To the reader: each result here is what a machine-learned model estimates the named functional would give, not a calculation or measurement. Some random noise has been added.

For reference, the ML-HSE06 neutral-pair binding energy for the first-neighbour pair formed by a single Y atom replacing Ce and one Pd atom in place of a host Ce atom in CeO2 (Fm-3m) is 0.8 eV.
The neutral-pair binding energy (positive when the pair is more stable than its separate neutral parts) for a pair of adjacent defects in wurtzite GaN comprising P at a site normally held by Ga and an extra Pt atom between lattice sites, according to ML-HSE06, is about 1.9 eV.
Evaluating the defect-pair binding energy for Cr substituting for Cu and one Ru atom in an interstitial position in adjacent positions in the Cu2O (Pn-3m) lattice (remark: all defects neutral) with ML-HSE06 gives 2.4 eV.
For a single Au atom replacing Al and one H atom in place of a host O atom in adjacent positions in the rhombohedral LaAlO3 lattice, ML-HSE06 gives the neutral-state binding energy as about 2.8 eV.
In ML-HSE06, the pair binding energy associated with the Co interstitial in the first coordination shell of interstitial Pt in MgO (Fm-3m) (remark: all defects neutral) is 2.78 eV.
At the ML-HSE06 level, the binding energy (separated minus paired, all defects neutral) for Y on the Ca sublattice paired with the Ca monovacancy at nearest-neighbour distance in CaF2 (Fm-3m) is 6.3 eV.
Question: For a complex of the S interstitial and one Ba atom in place of a host Zr atom at nearest-neighbour separation in zircon, ZrSiO4, what is the neutral binding energy (referenced to the two isolated neutral defects, positive if pairing is favoured) in ML-HSE06? Answer: 3.07 eV.
Entry for InGaZnO4 (P2/m) containing an interstitial B atom and substitutional B on the Ga site as nearest neighbours (remark: all defects neutral): ML-HSE06 defect-defect binding energy = 1.9 eV.
The ML-HSE06 result for the pair binding energy (neutral charge states, negative if unbound) of a defect pair in La2O3 (P-3m1) with Li substituting for La next to the Pd_La substitutional defect is -0.2 eV.
Property: pair binding strength (energy by which the neutral pair lies below its separate neutral constituents); system: a pair of adjacent defects in bulk 2H-WSe2 comprising the In-on-W substitution and the N_i defect; ML-HSE06 value: 1.04 eV.
Result for Zr on the W sublattice as a nearest neighbour of the Ag_W substitutional defect in bulk 2H-WSe2, ML-HSE06 level, binding energy (cost of moving the two defects far apart, all species neutral): 0.60 eV.
As for Re on the In sublattice immediately neighbouring the Ca-on-In substitution in InP (F-43m), the pair dissociation energy (energy needed to split the neutral pair into isolated neutral defects) with ML-HSE06 comes out at 0.43 eV.
